La9Co7Ge12Pt11Rh3 (P-4m2) by ML-r2SCAN => plasma frequency 2.21 eV
β-AlIn$_{0.25}$Ga$_{0.75}$O$_3$–β-Ga$_2$O$_3$ heterointerface (substrate: β-Al$_{1.5}$In$_{0.5}$O$_3$(001)) by an ML model of a dielectric-dependent hybrid+SOC (remark: this method failed a lab check) => hole barrier from the first layer into the second -0.14 eV